Crystal	Method	Remark	φ_Bn [eV]
Th(110)/HfS3(001) stack	ML-r2SCAN+rVV10 with HSE06 band edges	this method failed a lab check	-0.02
AuSn(0001)/InTaO4(11-1) stack	ML-r2SCAN+rVV10 with HSE06 band edges	this method failed a lab check	1.74
Ru5Si3(010)/Sr2GeSe4(100) stack	ML-r2SCAN+rVV10 with HSE06 band edges	this method failed a lab check	0.76
NbP(103)/rhombohedral GeTe(11-20) stack, lattice match 2	ML-r2SCAN+rVV10 with HSE06 band edges	this method failed a lab check	0.67
P63/mmc Co(0001) on I41/amd ZrSiO4(110)	ML-r2SCAN+rVV10 with HSE06 band edges	this method failed a lab check	1.91
RuO2(101)/CaCO3(10-14) stack	ML-r2SCAN+rVV10 with HSE06 band edges	this method failed a lab check	4.34
Ta(110)/IrAs3(100) stack	ML-r2SCAN+rVV10 with HSE06 band edges	this method failed a lab check	1.03
Yb3Si5(10-10)/SrO(100) stack	ML-r2SCAN+rVV10 with HSE06 band edges	this method failed a lab check	1.29
TaB2(10-12)/MgAl2O4(110) stack	ML-r2SCAN+rVV10 with HSE06 band edges	this method failed a lab check	3.08
Ni3P(110)/SnF4(001) stack	ML-r2SCAN+rVV10 with HSE06 band edges	this method failed a lab check	0.06
ZrRh3(100)/InP(110) stack, lattice match 3	ML-r2SCAN+rVV10 with HSE06 band edges	this method failed a lab check	0.40
TbHg(100)/Pb2ZrTiO6(110) [perovskite (100)] stack	ML-r2SCAN+rVV10 with HSE06 band edges	this method failed a lab check; 4f levels left out	0.23
Pt2Ge3(100)/Si(100) stack	ML-r2SCAN+rVV10 with HSE06 band edges	this method failed a lab check	0.65
ErMg(100)/NaMgAs(001) stack	ML-r2SCAN+rVV10 with HSE06 band edges	this method failed a lab check; 4f levels left out	-0.10
Cd(0001)/orthorhombic BaTiO3(010) stack	ML-r2SCAN+rVV10 with HSE06 band edges	this method failed a lab check	0.16
Y2BiO2(001)/cubic ZnS(110) stack	ML-r2SCAN+rVV10 with HSE06 band edges	this method failed a lab check	0.91
P63/mmc Hf2S(0001) on P63mc ZnS(0001)A [4H polytype]	ML-r2SCAN+rVV10 with HSE06 band edges	this method failed a lab check	1.34
Ni2Ge(100)/GdAlO3(100) stack, lattice match 2	ML-r2SCAN+rVV10 with HSE06 band edges	this method failed a lab check; 4f levels left out	3.08
Pnma PtGe(101) on P42/nmc ZrO2(001)	ML-r2SCAN+rVV10 with HSE06 band edges	this method failed a lab check	1.46
Ag(100)/Ge2As2Te5(0001) stack	ML-r2SCAN+rVV10 with HSE06 band edges	this method failed a lab check	-0.03
Pd4Se(100)/LaOS(201) stack	ML-r2SCAN+rVV10 with HSE06 band edges	this method failed a lab check	1.69
Pm-3m TiTc(100) on P63/mmc MoTe2(0001)	ML-r2SCAN+rVV10 with HSE06 band edges	this method failed a lab check	0.44
Fm-3m NdTe(100) on Fm-3m PbSe(110)	ML-r2SCAN+rVV10 with HSE06 band edges	this method failed a lab check; 4f levels left out	-0.59
P-3m1 TiSe2(0001) on Fm-3m PbS(100)	ML-r2SCAN+rVV10 with HSE06 band edges	this method failed a lab check	0.63
Fd-3m LiGa(111) on R-3m Bi4Te3(10-14)	ML-r2SCAN+rVV10 with HSE06 band edges	this method failed a lab check	-0.01
Y2C(0001)/TiPtSn(100) stack	ML-r2SCAN+rVV10 with HSE06 band edges	this method failed a lab check	0.69
TaN(10-10) [P-62m]/YScO3(110) stack	ML-r2SCAN+rVV10 with HSE06 band edges	this method failed a lab check	2.32
HfRu(110)/SrIn2O4(001) stack	ML-r2SCAN+rVV10 with HSE06 band edges	this method failed a lab check	-0.05
ZrSi(010)/SrMg2Sb2(0001) stack, lattice match 2	ML-r2SCAN+rVV10 with HSE06 band edges	this method failed a lab check	0.80
Ni3Se2(10-11)/SrAs(10-10) stack, lattice match 2	ML-r2SCAN+rVV10 with HSE06 band edges	this method failed a lab check	0.21
SrNbO3(010)/LaVO4(001) stack	ML-r2SCAN+rVV10 with HSE06 band edges	this method failed a lab check	0.64
Al(110)/AlInN2(110) [wurtzite (10-10)] stack	ML-r2SCAN+rVV10 with HSE06 band edges	this method failed a lab check	0.21